Values estimated by a neural network for known or invented materials

[ML-r²SCAN with HSE06 band edges] tetragonal F1 O1 Y1 (space group #129), oxygen monovacancy (remark: further charges may be stable): transition level above valence band (+1/0) = 4.7 eV
[ML-DD-RSH-CAM] monoclinic As3 In1 Sm2 (space group #9), antisite arsenic on the indium sublattice (remark: further charges may be stable; 4f levels left out): transition level above valence band (+1/0) = 0.5 eV
[ML-HSE] orthorhombic O4 Sr3 Zn1 (space group #31), neodymium dopant on a strontium site (remark: further charges may be stable; 4f levels left out): transition level above valence band (+1/0) = 3.6 eV
[ML-r²SCAN with HSE06 band edges] monoclinic Fe1 P1 S1 (space group #14), fluorine dopant on a sulfur site (remark: further charges may be stable): transition level above valence band (+1/0) = 0.5 eV
[ML-HSE] Ba2CaAl2P4 (space group C2/m), Se on P's site (remark: further charges may be stable): transition level above valence band (+1/0) = 1.0 eV
[ML-HSE] trigonal Cd1 Mg1 Se2 (space group #156), germanium dopant on a magnesium site (remark: further charges may be stable): transition level above valence band (+1/0) = 1.2 eV
[ML-HSE] SrAs (space group P-62m), Se on As's site (remark: further charges may be stable): transition level above valence band (+1/0) = 0.2 eV
[ML-HSE] cubic Ca1 Se1 (space group #225), gadolinium dopant on a calcium site (remark: further charges may be stable; 4f levels left out): transition level above valence band (+1/0) = 3.0 eV